# Learned estimates of DFT results for real and hypothetical materials (not simulated directly)

[ML-r2SCAN meta-GGA] amorphous Si0.58Al0.42OxNy (N/(N+O) = 0.22) (remark: a learned potential made the glass): εs = 6.64
[ML-r2SCAN meta-GGA] amorphous In0.39Zn0.39Ga0.12Sn0.1O1.355 (remark: a learned potential made the glass): εs = 14.6